Estimated by a model fitted to DFT

Be on Si's site next to Sn on C's site in 3C-SiC was studied in surrogate HSE06, where its binding energy (Fermi level at mid-gap) equals 2.59 eV.

Substitutional Lu on the Hf site paired with Sc occupying one Hf site at nearest-neighbour distance in HfO2 (Pca21) was studied in ML-predicted HSE06, where its energy lowering upon pairing, Lu_Hf(+1) + Sc_Hf(+1) → Lu_Hf–Sc_Hf(+2) equals 0.82 eV.